Surrogate-model predictions

Q: What does ML-predicted HSE06 give for a vacant silicon site beside selenium in place of one silicon atom in 4H-SiC (remark: shallow levels aren't counted)?
A: The transition level for -1/-2 relative to the VBM is 2.37 eV.

Task: estimate the estimated HSE06 result for Al substituting for Ga next to substitutional Cl on the N sublattice in wurtzite GaN [P63mc].
Answer: complex binding energy, Al_Ga(0) + Cl_N(+2) → Al_Ga–Cl_N(+2) 0 eV

Task: estimate the ML-HSE06 result for the +3 state of the interstitial Re atom in HfO2 [Pca21] (polar orthorhombic).
Answer: hopping barrier for long-range diffusion 3.07 eV

Q: What does ML-estimated HSE06 give for Ga at an interstitial site adjacent to one Ga atom in an interstitial position in β-Ga2O3?
A: The complex binding energy for total charge 0 is 0.69 eV.